Learned estimates of DFT results for materials that may not exist:

Compound & Symmetry & Functional & K/G \\
\hline
KAlI₆ & P-42m & ML-r²SCAN & 2.27 \\